Learned estimates of DFT results for real and hypothetical materials (not simulated directly)

[ML-r2SCAN] Ta2Ir3Al in P4/mmm, tetragonal: elastic constant C66 = 101.2 GPa